amorphous N68H21La11 at 2.886 g/cm³ was studied in ML-r²SCAN+rVV10 (remark: a learned potential made the glass), where its E-modulus equals 248 GPa.